Rough figures, taken from calculations and perturbed at random

{"compound": "rutile GeO2", "space_group": "No. 136", "system": "As-N pair (AsGe–NO)", "method": "approximate HSE06 hybrid DFT", "pair binding energy (positive if bound) for n-type limit, EF = Ec [eV]": 0.48}
{"compound": "4H-SiC", "system": "C-F pair (C_i–F_i)", "method": "approximate HSE06 hybrid DFT", "remark": "the host may rearrange around C_i–F_i(0)", "pair binding energy (positive if bound) for neutral pair from neutral constituents [eV]": 3.08}
{"compound": "2H-WS2", "space_group": "No. 194", "system": "vacancy-H pair (V_W–H_i)", "method": "approximate HSE06 hybrid DFT", "pair binding energy (positive if bound) for V_W′′ + H_i^{×} -> (V_W–H_i)′′ [eV]": 1.88}
{"compound": "C", "space_group": "No. 227", "system": "Si-Sn pair (SiC–SnC)", "method": "approximate HSE06 hybrid DFT", "pair binding energy (positive if bound) for neutral pair from neutral constituents [eV]": -3.04}
{"compound": "α-Al2O3", "system": "Ge-N pair (GeAl–NO)", "method": "approximate HSE06 hybrid DFT", "pair binding energy (positive if bound) for Ge_Al^{•} + N_O′ -> (Ge_Al–N_O)^{×} [eV]": 1.41}
{"compound": "monoclinic ZrO2", "space_group": "P21/c", "system": "vacancy of O next to interstitial H", "method": "approximate HSE06 hybrid DFT", "pair binding energy (positive if bound) for V_O^{••} + H_i^{•} -> (V_O–H_i)^{•••} [eV]": -0.18}
{"compound": "wurtzite GaN", "space_group": "P63mc", "system": "Sc on Ga's site next to a vacancy of N", "method": "approximate HSE06 hybrid DFT", "pair binding energy (positive if bound) for Sc_Ga^{×} + V_N^{×} -> (Sc_Ga–V_N)^{×} [eV]": 0.68}
{"compound": "monoclinic Ga2O3", "system": "Ti-vacancy pair (TiGa–VO)", "method": "approximate HSE06 hybrid DFT", "pair binding energy (positive if bound) for neutral pair from neutral constituents [eV]": -0.42}
{"compound": "h-BN", "space_group": "No. 194", "system": "boron–nitrogen divacancy (VB–VN)", "method": "approximate HSE06 hybrid DFT", "remark": "v_B can rearrange into a lower defect", "pair binding energy (positive if bound) for V_B′ + V_N^{•} -> (V_B–V_N)^{×} [eV]": 4.68}
{"compound": "zinc-blende ZnSe", "space_group": "F-43m", "system": "N on Se's site next to N on Se's site", "method": "approximate HSE06 hybrid DFT", "pair binding energy (positive if bound) for N_Se′ + N_Se′ + 5 h⁺ -> (N_Se–N_Se)^{•••} [eV]": 3.15}
{"compound": "ZB InP", "system": "O-P pair (OP–PIn)", "method": "approximate HSE06 hybrid DFT", "pair binding energy (positive if bound) for O_P^{•} + P_In^{×} -> (O_P–P_In)^{•} [eV]": 2.2}
{"compound": "ferroelectric orthorhombic HfO2", "system": "Mg-N pair (MgHf–NO)", "method": "approximate HSE06 hybrid DFT", "pair binding energy (positive if bound) for Mg_Hf′′ + N_O′ -> (Mg_Hf–N_O)′′′ [eV]": -1.09}
{"compound": "wurtzite ZnO", "system": "Cu-vacancy pair (CuZn–VO)", "method": "approximate HSE06 hybrid DFT", "pair binding energy (positive if bound) for neutral pair from neutral constituents [eV]": 0.3}
{"compound": "wurtzite BeO", "space_group": "No. 186", "system": "vacancy-H pair (V_O–H_i)", "method": "approximate HSE06 hybrid DFT", "pair binding energy (positive if bound) for V_O^{••} + H_i^{•} -> (V_O–H_i)^{•••} [eV]": -1.45}
{"compound": "sinoite (Si2N2O)", "system": "C-P pair (CN–PSi)", "method": "approximate HSE06 hybrid DFT", "pair binding energy (positive if bound) for p-type limit, EF = Ev [eV]": 0.55}
{"compound": "diamond cubic Si", "space_group": "Fd-3m", "system": "Au on Si's site next to N on Si's site", "method": "approximate HSE06 hybrid DFT", "pair binding energy (positive if bound) for Au_Si′ + N_Si^{×} -> (Au_Si–N_Si)′ [eV]": 1.56}